Properties predicted by machine learning for materials that may not exist (not simulated directly):

Ni7Nd3B2 in P63/mmc by ML-r2SCAN => plasma frequency 2.58 eV
monolayer PdS2 on MoSi2(110) by ML-r2SCAN+rVV10 with HSE06 band edges (remark: this method failed a lab check) => electron barrier 0.67 eV
BiLaS3 in P21/m, at 300 K by ML-r2SCAN+rVV10 => isotopically pure lattice thermal conductivity 1.87 W/(m K)
a-S45Sb47Zn8 by ML-r2SCAN+rVV10 (remark: a learned potential made the glass) => density 4.60 g/cm³